Surrogate-model predictions

estimated HSE06 hybrid DFT run on cubic Y2O3 in Ia-3, Sn on Y's site next to interstitial O finished: pairing energy (> 0 is attractive) for Fermi level at the conduction band minimum = -0.68 eV
ML-predicted HSE06 hybrid DFT run on hexagonal lanthanum(III) oxide, substitutional germanium impurity at the lanthanum site neighboring a substitutional selenium impurity at the oxygen site finished: pairing energy (> 0 is attractive) for neutral defects = 1.13 eV
ML-estimated HSE06 hybrid DFT run on cubic diamond (carbon), substitutional scandium atom neighboring a fluorine interstitial finished: pairing energy (> 0 is attractive) for (Sc_{C}–F_{i})^+ formed from Sc_{C}^+ + F_{i}^- + h⁺ = 3.3 eV
surrogate HSE06 hybrid DFT run on gallium(III) phosphide, substitutional molybdenum impurity at the gallium site neighboring a substitutional nitrogen impurity at the phosphorus site finished: pairing energy (> 0 is attractive) for (Mo_{Ga}–N_{P})^0 formed from Mo_{Ga}^0 + N_{P}^0 = 0.43 eV
estimated HSE06 hybrid DFT run on baddeleyite (zirconium oxide), substitutional indium impurity at the zirconium site neighboring a substitutional silicon impurity at the zirconium site finished: pairing energy (> 0 is attractive) for neutral defects = 0.76 eV
ML-estimated HSE06 hybrid DFT run on monoclinic gallia, substitutional lithium impurity at the gallium site neighboring a substitutional rhenium impurity at the gallium site finished: pairing energy (> 0 is attractive) for (Li_{Ga}–Re_{Ga})^+ formed from Li_{Ga}^- + Re_{Ga}^2+ = 2.3 eV
ML-predicted HSE06 hybrid DFT run on α-Al2O3 in R-3c, Be on Al's site next to Ge on Al's site finished: pairing energy (> 0 is attractive) for Fermi level in the middle of the gap = 0.72 eV
surrogate HSE06 hybrid DFT run on 4H-silicon carbide in P63mc, No. 186, substitutional tantalum impurity at the silicon site neighboring a nitrogen interstitial finished: pairing energy (> 0 is attractive) for (Ta_{Si}–N_{i})^2+ formed from Ta_{Si}^+ + N_{i}^+ = 0.11 eV